hafnium tantalum oxide HfTa₂O₇ (space group Pnma), Nb_Hf by ML-r2SCAN with HSE06 band edges (remark: further charges may be stable) => trap level Et − Ev (+1/0) 3.62 eV
hafnium molybdenum oxide Hf₂MoO₆ (space group Ima2), V_Hf by ML-r2SCAN with HSE06 band edges (remark: further charges may be stable) => trap level Et − Ev (+1/0) 0.64 eV
BaYAgTe3 (space group Cmcm), Sr on Ag's site by ML-r2SCAN+rVV10 with HSE06 band edges (remark: further charges may be stable) => trap level Et − Ev (+1/0) 1.32 eV
promethium vanadium oxide PmVO₄ (space group I4₁/amd), vanadium on the Pm site by ML-DD-RSH-CAM (remark: further charges may be stable; 4f levels left out) => trap level Et − Ev (+1/0) 2.45 eV
Na₃Ga(PO₄)₂ (space group P-1), Cl_O by ML-r2SCAN with HSE06 band edges (remark: further charges may be stable) => trap level Et − Ev (+1/0) 4.21 eV
Ga8As7P (space group F-43m), Se on As's site by ML-r2SCAN with HSE06 band edges (remark: further charges may be stable) => trap level Et − Ev (+1/0) 1.49 eV
Cu2CdGeSe2S2 (space group Fmm2), Mn on Cu's site by ML-r2SCAN with HSE06 band edges (remark: further charges may be stable) => trap level Et − Ev (+1/0) 1.19 eV
ordered Ba₀.₅Ca₁.₅Ge (space group Pmc2₁), Caᵢ by ML-r2SCAN with HSE06 band edges (remark: further charges may be stable) => trap level Et − Ev (+1/0) 0.69 eV
calcium silicon nitride (CaSiN₂) (space group Pna2₁), N_Si by ML-DFT-HSE06 (remark: further charges may be stable) => trap level Et − Ev (+1/0) 1.59 eV
calcium gallium titanium nitride CaGaTiN₃ (space group Cc), Nᵢ by ML-DFT-HSE06 (remark: further charges may be stable) => trap level Et − Ev (+1/0) 1.22 eV
BaMgSbF (space group P4/nmm), Pr_Ba by ML-r2SCAN with HSE06 band edges (remark: further charges may be stable; 4f levels left out) => trap level Et − Ev (+1/0) 1.61 eV
Nb₂SiTe₄ (space group P2₁/c), Hᵢ by ML-DD-RSH-CAM (remark: further charges may be stable) => trap level Et − Ev (+1/0) 0.10 eV
BeSe₂O₅ (space group Pbcn), Ga_Be by ML-r2SCAN with HSE06 band edges (remark: further charges may be stable) => trap level Et − Ev (+1/0) 2.65 eV
B1 magnesia, F_O by ML-DFT-HSE06 (remark: further charges may be stable) => trap level Et − Ev (+1/0) 6.43 eV
In₉Co₆I₅O₂₀ (space group P-1), P_O by ML-DFT-HSE06 (remark: further charges may be stable) => trap level Et − Ev (+1/0) 1.03 eV
strontium gold oxide SrAu₂O₄ (space group I4₁/a), V_Au by ML-DFT-HSE06 (remark: further charges may be stable) => trap level Et − Ev (+1/0) 1.04 eV
ordered In₀.₇₅Al₀.₂₅N (space group Cm), Sn_In by ML-DFT-HSE06 (remark: further charges may be stable) => trap level Et − Ev (+1/0) 1.38 eV
lithium tantalum oxide Li₇TaO₆ (space group R3), F_O by ML-DFT-HSE06 (remark: further charges may be stable) => trap level Et − Ev (+1/0) 5.23 eV
germanium monoselenide (GeSe) (space group Pnma), Sb_Ge by ML-DFT-HSE06 (remark: further charges may be stable) => trap level Et − Ev (+1/0) 1.24 eV
sodium metaphosphate (NaPO₃) (space group P-1), Liᵢ by ML-DFT-HSE06 (remark: further charges may be stable) => trap level Et − Ev (+1/0) 6.33 eV
magnesium beryllium oxide Mg₃BeO₄ (space group Pm-3m), Al_Mg by ML-DFT-HSE06 (remark: further charges may be stable) => trap level Et − Ev (+1/0) 6.34 eV
GaAgSeS (space group P21/c), Ga vacancy by ML-r2SCAN with HSE06 band edges (remark: further charges may be stable) => trap level Et − Ev (+1/0) 0.48 eV
Ag₃NbTe₂S₂ (space group Cmm2), V_Nb by ML-DFT-HSE06 (remark: further charges may be stable) => trap level Et − Ev (+1/0) 0.36 eV
calcium metagermanate (CaGeO₃) (space group C2/c), V_Ge by ML-DFT-HSE06 (remark: further charges may be stable) => trap level Et − Ev (+1/0) 1.44 eV